Calculated results with some random noise added

[approximate HSE] theta-Al2O3 (space group C2/m), complex of a vacancy on the oxygen sublattice and the hydrogen interstitial: association energy ((V_O-H_i) (q = -1) from V_O (q = 0) + H_i (q = -1), energy cost of separating the pair) = 0.15 eV
[approximate HSE] monoclinic HfO2 (space group P2_1/c), complex of tungsten substituting for hafnium and a vacancy on the hafnium sublattice (remark: W_Hf–v_Hf(-4) may not be converged; W_Hf–v_Hf can rearrange into a lower defect; v_Hf(-4) may not be converged): association energy ((W_Hf-V_Hf) (q = -4) from W_Hf (q = 0) + V_Hf (q = -4), energy cost of separating the pair) = -0.01 eV